A fitted model's guesses for materials that may not exist (not first-principles results):

At the ML-r2SCAN level, the K2NaCo(CN)6 (010) surface [P21/c] (from the bulk band edges) shows an ionization potential of 8.09 eV.

At the ML-HSE06 level, the Y2Cu2O5 (211) surface [Pbam] (from the bulk band edges) shows an ionization potential of 5.99 eV.

At the ML-r2SCAN+rVV10 level, the Ba6Al2InGe3P3 (0001) surface [R-3] (from the bulk band edges) shows an ionization potential of 2.72 eV.

According to ML-HSE06, the CuZnV4O12 (100) surface [C2] (from the bulk band edges) has an ionization potential of 9.26 eV.

According to ML-HSE06, the (001) surface of Lu2Si2O7 [P41212] (from the bulk band edges) has an ionization potential of 7.21 eV.

At the ML-HSE06 level, the Ba3Ga2As4 (110) surface [C2/c] (from the bulk band edges) shows an ionization potential of 3.38 eV.

At the ML-r2SCAN+U level, the AcY6VH6F16 (001) surface [P-1] (from the bulk band edges) shows an ionization potential of 3.12 eV.

According to ML-HSE06, the K4CdBi2 (110) surface [C2221] (from the bulk band edges) has an ionization potential of 2.75 eV.

According to ML-HSE06, the AgInS2 (001) surface [P21/m] (from the bulk band edges) has an ionization potential of 5.83 eV.

At the ML-HSE06 level, a (011)-oriented surface of Na12V4O15(O2) [P1] (from the bulk band edges) shows an ionization potential of 5.94 eV.

At the ML-HSE06 level, the (0001) surface of TiAs2Pb2W2O16 [R-3m] (from the bulk band edges) shows an ionization potential of 7.08 eV.

According to ML-r2SCAN, the Lu2Mo3O12 (10-1) surface [C2/c] (from the bulk band edges) has an ionization potential of 8.25 eV.

According to ML-r2SCAN, the CuAl4O7 (010) surface [Pmn21] (from the bulk band edges) has an ionization potential of 7.60 eV.

At the ML-HSE06 level, the As2S3 (01-18) surface [R-3m] (from the bulk band edges) shows an ionization potential of 5.59 eV.

At the ML-r2SCAN level, the BiBO3 (100) surface [Pnma] (from the bulk band edges) shows an ionization potential of 6.52 eV.

At the ML-HSE06 level, the C4H8N2O2S (010) surface [P-1] (from the bulk band edges) shows an ionization potential of 6.00 eV.

According to ML-r2SCAN+rVV10, the C14H16CdN2O6S (111) surface [C2/c] (from the bulk band edges) has an ionization potential of 6.06 eV.

According to ML-HSE06, the ZnSi3C2N2 (001) surface [P-4m2] (from the bulk band edges) has an ionization potential of 4.40 eV.

According to ML-r2SCAN, the MnSiN2 (010) surface [Pna21] (from the bulk band edges) has an ionization potential of 4.93 eV.

According to ML-r2SCAN, the Sr7TiP4N2 (100) surface [Pbcn] (from the bulk band edges) has an ionization potential of 2.44 eV.

According to ML-r2SCAN, the Mg2SiO4 (011) surface [Pbca] (from the bulk band edges) has an ionization potential of 6.11 eV.

According to ML-HSE06, the NaNb2PS10 (30-1) surface [P21/m] (from the bulk band edges) has an ionization potential of 5.84 eV.

According to ML-HSE06, the BaSr2AlGa2F15 (101) surface [P-1] (from the bulk band edges) has an ionization potential of 10.29 eV.

At the ML-r2SCAN level, the (11-20) surface of AlP [P63mc] (from the bulk band edges) shows an ionization potential of 5.87 eV.